Estimates, from a fitted model

For each compound: ML-estimated band gap [electron volts]; ML-estimated enthalpy of formation [eV per atom]; ML-estimated thermal conductivity [W/(m K)]
HoBrO (space group P4/nmm, No. 129) 5.59 -3.29 3.37
La0.96Eu0.5Sr0.5O3 (space group Pnma, No. 62) 3.31 -3.50 2.45
TiFe2Ge (space group Fm-3m, No. 225) 0.37 -0.46 19.7
Be0.97Ba0.03O 8.69 -3.10 35.0
Na0.12Rb1.88HfN2 2.15 -0.88 1.73
Na0.9Li0.1YO2 6.13 -3.13 4.39
SrTe2Fe2O 0.75 -1.14 1.71
Te0.9Se0.1 0.47 -0.03 1.25